Machine-learning estimates, not calculations

Formula; Symmetry; System; Functional; Remark; Result
anatase TiO2; I41/amd; substitutional Ga on the O sublattice paired with an Y_Ti substitution; ML-predicted HSE06; shallow levels aren't counted; thermodynamic +4/+2 level above the valence band 2.34 eV
fluorite CeO2; -; C on Ce's site next to Hf on Ce's site; ML-predicted HSE06; shallow levels aren't counted; -2/-4 ionization level above the VBM 3.37 eV